Machine-learning estimates, not calculations

ML-estimated DFT-HSE06 gives a complex of Ga incorporated on the Si sublattice and interstitial Be (Ga_Si–Be_i) in α-quartz SiO2 a binding energy (positive if they attract) (Fermi level at mid-gap) of 3.01 eV.

surrogate DFT-HSE06 gives a complex of a Bi substitutional and interstitial Cu (Bi_Si–Cu_i) in diamond cubic Si in Fd-3m (remark: shallow levels aren't counted) a transition level above valence band (+1/0) of 0.81 eV.